1. KIn₅S₈ (C2/m, no. 12): ML-DFT (r2SCAN) ε_s 24.9